compound	theory	remark	n-type barrier height [eV]
1L-MoSSe (S side down)/Rh (100)	ML-r2SCAN+rVV10 with HSE06 band edges	this method failed a lab check	0.8
monolayer ZrSe2 on 1T-TaSe2	ML-r2SCAN+rVV10 with HSE06 band edges	this method failed a lab check	0.3